Approximate values from a learned model (not simulated directly).

compound & space group & functional & formation energy [eV/atom] \\
\hline
AgCaPSc & P4/nmm & ML-r²SCAN & -0.89 \\